| Crystal | Space group | Case | Functional | Energy to exchange two nearby atoms [eV] |
|---|---|---|---|---|
| C3Cr4Ni4Ru | Imm2, orthorhombic | carbon–nickel anti-site defect pair, charge: 0 | ML-DFT-r2SCAN | 2.74 |